ML estimates:

At the ML-r2SCAN+rVV10 level, Mg2SnP2Te [Pbcm] shows an average electron effective mass of 0.28 mₑ. At the ML-r2SCAN meta-GGA level, Cs3Rb2I10 [Pm] shows an average electron effective mass of 4.2 mₑ. At the ML-r2SCAN+U+rVV10 level, MnSnI4 [C2/m] shows an average electron effective mass of 0.53 mₑ. According to ML-r2SCAN+U, Mg2Mn3O7 [P-1] has an average electron effective mass of 2.48 mₑ. At the ML-r2SCAN+U+rVV10 level, WMo2Cl12 [P-31m] shows an average electron effective mass of 5.6 mₑ. According to ML-r2SCAN meta-GGA, Zn2V2O7 [P-1] has an average electron effective mass of 5.8 mₑ. According to ML-r2SCAN meta-GGA, NiPbTi [Cm] has an average electron effective mass of 1.19 mₑ. According to ML-r2SCAN meta-GGA, BaO7P2Sr [Pnma] has an average electron effective mass of 0.51 mₑ. At the ML-r2SCAN meta-GGA level, Ba3Ca5Ti8O24 [P4/mmm] shows an average electron effective mass of 0.70 mₑ. According to ML-r2SCAN+rVV10, Ca2CdSnF8 [P2/m] has an average electron effective mass of 0.90 mₑ. At the ML-r2SCAN+rVV10 level, BaIn2Se4 [P4/nbm] shows an average electron effective mass of 0.29 mₑ. According to ML-r2SCAN meta-GGA, AgCaF6Ir [P-31c] has an average electron effective mass of 0.65 mₑ.